ScPd contact on silicon(111), with interfacial Ga by ML-DFT-r2SCAN -> interfacial energy γ 0.15 J m-2
ScPt contact on diamond(111) by ML-DFT-r2SCAN -> interfacial energy γ 2.81 J m-2
TiCu$_{2}$Al contact on α-Ga$_{2}$O$_{3}$(0001) by ML-DFT-r2SCAN -> interfacial energy γ -2.04 J m-2
ZrBi contact on silicon(100), with interfacial Te by ML-DFT-r2SCAN -> interfacial energy γ 0.48 J m-2
erbium monosilicide contact on aluminum nitride (0001) by ML-DFT-r2SCAN -> interfacial energy γ 1.83 J m-2
MgAg on AlP(110) by ML-DFT-r2SCAN -> interfacial energy γ 0.77 J m-2
Ti2AlN on AlGaN2(0001) by ML-DFT-r2SCAN -> interfacial energy γ -2.02 J m-2
CaMg2 on GaN(0001) by ML-DFT-r2SCAN -> interfacial energy γ 0.35 J m-2
PdIn on AlGaN2(0001) by ML-DFT-r2SCAN -> interfacial energy γ 1.60 J m-2
lanthanum disilicide contact on F-terminated diamond(110) by ML-DFT-r2SCAN -> interfacial energy γ -4.70 J m-2
Zr2Rh on H-terminated diamond(111) by ML-DFT-r2SCAN -> interfacial energy γ 0.66 J m-2
TaAl3 on α-Ga2O3(0001) by ML-DFT-r2SCAN -> interfacial energy γ -3.18 J m-2
La$_{3}$In contact on indium phosphide (100) by ML-DFT-r2SCAN -> interfacial energy γ -2.36 J m-2
tungsten diphosphide contact on AlGaN$_{2}$(000-1) by ML-DFT-r2SCAN -> interfacial energy γ 2.08 J m-2
ScRh contact on gallium nitride (10-10) by ML-DFT-r2SCAN -> interfacial energy γ 0.38 J m-2
Ag$_{3}$In contact on 3C-SiC(110) by ML-DFT-r2SCAN -> interfacial energy γ 2.30 J m-2
vanadium nitride contact on zinc oxide (0001) by ML-DFT-r2SCAN -> interfacial energy γ -0.84 J m-2
lithium contact on Cd$_{2}$SeTe(001) by ML-DFT-r2SCAN -> interfacial energy γ -3.91 J m-2
vanadium nitride contact on O-terminated diamond(110) by ML-DFT-r2SCAN -> interfacial energy γ -2.46 J m-2
CuZn on Si(111) by ML-DFT-r2SCAN -> interfacial energy γ 0.86 J m-2
AuZn contact on α-Ga$_{2}$O$_{3}$(0001) by ML-DFT-r2SCAN -> interfacial energy γ 0.78 J m-2
tungsten digermanide contact on cadmium sulfide (0001) by ML-DFT-r2SCAN -> interfacial energy γ 1.16 J m-2
lanthanum monosilicide contact on N-terminated diamond(110) by ML-DFT-r2SCAN -> interfacial energy γ 4.48 J m-2
Hf2Ni on Si(111), with segregated P by ML-DFT-r2SCAN -> interfacial energy γ -0.46 J m-2
ScCu contact on cadmium selenide (0001) by ML-DFT-r2SCAN -> interfacial energy γ -1.41 J m-2
cobalt distannide contact on boron arsenide (001) by ML-DFT-r2SCAN -> interfacial energy γ 0.66 J m-2
gadolinium hexaboride contact on 3C-SiC(110) by ML-DFT-r2SCAN -> interfacial energy γ 2.48 J m-2
zirconium disilicide contact on germanium(111) by ML-DFT-r2SCAN -> interfacial energy γ 0.55 J m-2
Hf$_{2}$Ga$_{3}$ contact on zinc oxide (000-1) by ML-DFT-r2SCAN -> interfacial energy γ -2.69 J m-2
MgLa on GaP(001) by ML-DFT-r2SCAN -> interfacial energy γ -1.88 J m-2
tungsten digermanide contact on Ga$_{2}$AsSb(110) by ML-DFT-r2SCAN -> interfacial energy γ 1.11 J m-2
ErGa$_{2}$ contact on beryllium telluride (110) by ML-DFT-r2SCAN -> interfacial energy γ 0.13 J m-2